According to ML-r2SCAN+rVV10, amorphous Si59Ca34Ir7 oxynitride with 11% N (remark: a learned potential made the glass) has a material density of 3.10 g cm⁻³.
At the ML-r2SCAN+rVV10 level, amorphous 72Ta2O5-28Y2O3 (mol%) (remark: a learned potential made the glass) shows a material density of 7.26 g cm⁻³.
According to ML-r2SCAN+rVV10, amorphous 44La2O3-30Al2O3-26Ta2O5 (mol%) (remark: a learned potential made the glass) has a material density of 6.17 g cm⁻³.
According to ML-r2SCAN+rVV10, a-Si54Se46 (remark: a learned potential made the glass) has a material density of 3.19 g cm⁻³.
According to ML-r2SCAN+rVV10, amorphous Si87Sb13 oxide (remark: a learned potential made the glass) has a material density of 2.67 g cm⁻³.
According to ML-r2SCAN meta-GGA, Fe58B29Co9Ta4 metallic glass (remark: a learned potential made the glass) has a material density of 7.98 g cm⁻³.
According to ML-r2SCAN+rVV10, amorphous Ge27As18Se9Te46 (remark: a learned potential made the glass) has a material density of 5.17 g cm⁻³.
At the ML-r2SCAN+rVV10 level, a-Hf0.76Si0.24O1.43N0.38 (remark: a learned potential made the glass) shows a material density of 8.08 g cm⁻³.
At the ML-r2SCAN+rVV10 level, amorphous 32.3In2O3-29Y2O3-38.7ZnO (mol%) (remark: a learned potential made the glass) shows a material density of 5.98 g cm⁻³.
According to ML-r2SCAN+rVV10, amorphous Si53Zr23O12Ca12 oxide (remark: a learned potential made the glass) has a material density of 3.17 g cm⁻³.
At the ML-r2SCAN+rVV10 level, a-P7Ge83Se10 (remark: a learned potential made the glass) shows a material density of 5.05 g cm⁻³.
At the ML-r2SCAN meta-GGA level, Co65Zr24B11 metallic glass (remark: a learned potential made the glass) shows a material density of 7.91 g cm⁻³.
According to ML-r2SCAN+rVV10, amorphous W89Ca11 oxynitride with 50% N (remark: a learned potential made the glass) has a material density of 7.64 g cm⁻³.
At the ML-r2SCAN+rVV10 level, a-W0.52P0.48O2.007N0.502 (remark: a learned potential made the glass) shows a material density of 5.14 g cm⁻³.
According to ML-r2SCAN+rVV10, amorphous 89HfO2-11TiO2 (mol%) (remark: a learned potential made the glass) has a material density of 8.97 g cm⁻³.
At the ML-r2SCAN+rVV10 level, amorphous Ti35Ta29S21Si15 oxide (remark: a learned potential made the glass) shows a material density of 4.49 g cm⁻³.
According to ML-r2SCAN+rVV10, amorphous 41.3ZnO-28.3SiO2-21.7SnO2-8.7Ga2O3 (mol%) (remark: a learned potential made the glass) has a material density of 4.81 g cm⁻³.
According to ML-r2SCAN+rVV10, amorphous Si14As19Te42Se25 (remark: a learned potential made the glass) has a material density of 4.61 g cm⁻³.
At the ML-r2SCAN+rVV10 level, a-Hf0.57Si0.3Zr0.13O1.854N0.098 (remark: a learned potential made the glass) shows a material density of 6.83 g cm⁻³.
At the ML-r2SCAN+rVV10 level, a-As16Hf8Te76 (remark: a learned potential made the glass) shows a material density of 5.73 g cm⁻³.
At the ML-r2SCAN+rVV10 level, amorphous Ge26Sb33Nb41 (remark: a learned potential made the glass) shows a material density of 7.16 g cm⁻³.
According to ML-r2SCAN+rVV10, amorphous In62Si38 oxide (remark: a learned potential made the glass) has a material density of 5.15 g cm⁻³.
At the ML-r2SCAN+rVV10 level, amorphous 74.2ZnO-25.8Y2O3 (mol%) (remark: a learned potential made the glass) shows a material density of 5.38 g cm⁻³.
According to ML-r2SCAN+rVV10, a-In24Se76 (remark: a learned potential made the glass) has a material density of 5.05 g cm⁻³.